Formula	Space group	Case	Functional	Remark	Result
monoclinic Nb5Ge2	C2/c	(110) surface plane	ML-DFT (r2SCAN)	-	vacuum work function 3.92 eV
trigonal Ba3SrBi2O9	P-3m1	-	ML-DFT (r2SCAN)	-	average electron effective mass 0.271 m_e
RhO2 on H-terminated diamond(110)	-	-	ML-r²SCAN with HSE06 band edges	this method failed a lab check	E_c − E_F at the interface 4.91 eV
triclinic C26H34Cl2N6O4	P-1	Zr_N, in the growth that favours it most	ML-r²SCAN with HSE06 band edges	further charges may be stable	formation energy with the Fermi level at midgap 4.81 eV
crystalline Sr3Rh/HfO2	-	-	ML-DFT (r2SCAN)	a learned potential made the glass; this method failed a lab check	gate electrode EWF 3.27 eV
WIr on GaN(000-1)	-	-	ML-DFT (r2SCAN)	-	specific interface energy γ_i 2.19 J m⁻²
F-43m GaN(110) on Fm-3m PbSe(111)	-	-	ML-r²SCAN+rVV10 with HSE06 band edges	-	VBO (GaN − PbSe) -1.75 eV
triclinic Ba4MgSn11O16	P1	(11-1) surface plane	ML-DFT (r2SCAN)	-	specific surface energy 0.42 J m⁻²